Estimated by a model fitted to DFT

Calculations on Ge on Al's site next to Mo on Al's site in α-Al2O3 (R-3c) with ML-estimated HSE06 hybrid DFT yield a binding energy of the complex (Ge_{Al}′ + Mo_{Al}′ -> (Ge_{Al}–Mo_{Al})′′, energy cost of separating the pair) of 0.15 eV.

With ML-predicted HSE06 hybrid DFT, we obtain for a vacancy of Ga next to interstitial Co in beta-Ga2O3 (C2/m) a binding energy of the complex (V_{Ga}′′ + Co_{i}^•• -> (V_{Ga}–Co_{i})^×, energy cost of separating the pair) of 3.84 eV.

Calculations on F on S's site next to Nb on W's site in 2H-WS2 (P63/mmc) with estimated HSE06 hybrid DFT yield a binding energy of the complex (F_{S}^× + Nb_{W}′ -> (F_{S}–Nb_{W})′, energy cost of separating the pair) of 0.38 eV.

With ML-HSE06 hybrid DFT, we obtain for the (Mn_{Zn}–K_{i}) defect complex in zinc(II) oxide a binding energy of the complex (EF at the CBM, energy cost of separating the pair) of 0.16 eV.

Calculations on the (Ca_{Zr}–C_{i}) defect complex in monoclinic zirconium dioxide with surrogate HSE06 hybrid DFT yield a binding energy of the complex (Ca_{Zr}′′ + C_{i}^•••• -> (Ca_{Zr}–C_{i})^••, energy cost of separating the pair) of 2.45 eV.

Calculations on a vacancy of Ge next to interstitial Mn in rutile GeO2 (P42/mnm) with ML-estimated HSE06 hybrid DFT yield a binding energy of the complex (V_{Ge}′′′ + Mn_{i}^•• -> (V_{Ge}–Mn_{i})′, energy cost of separating the pair) of 5.84 eV.

With ML-estimated HSE06 hybrid DFT, we obtain for the (Be_{Si}–Li_{i}) defect complex in α-quartz silicon dioxide a binding energy of the complex (EF at the CBM, energy cost of separating the pair) of 1.08 eV.

Calculations on the (S_{O}–F_{i}) defect complex in tetragonal rutile stannic oxide with estimated HSE06 hybrid DFT yield a binding energy of the complex (S_{O}^•••• + F_{i}^• -> (S_{O}–F_{i})^•••••, energy cost of separating the pair) of 2.8 eV.

With estimated HSE06 hybrid DFT, we obtain for a pair made of a substitutional zinc atom and interstitial vanadium in silicon a binding energy of the complex (Zn_{Si}′ + vanadium_{i}^• -> (Zn_{Si}–vanadium_{i})^×, energy cost of separating the pair) of 1.96 eV.

Calculations on F on C's site next to interstitial K in 4H-SiC (P63mc) with estimated HSE06 hybrid DFT yield a binding energy of the complex (F_{C}^• + K_{i}^• -> (F_{C}–K_{i})^••, energy cost of separating the pair) of 0.38 eV.

With ML-predicted HSE06 hybrid DFT, we obtain for Cd on W's site next to interstitial K in 2H-WSe2 (P63/mmc) a binding energy of the complex (Cd_{W}′ + K_{i}^• -> (Cd_{W}–K_{i})^×, energy cost of separating the pair) of 0.59 eV.

With surrogate HSE06 hybrid DFT, we obtain for the (Sc_{Hf}–Na_{i}) defect complex in polar orthorhombic hafnia (Pca21) a binding energy of the complex (EF at midgap, energy cost of separating the pair) of 0.45 eV.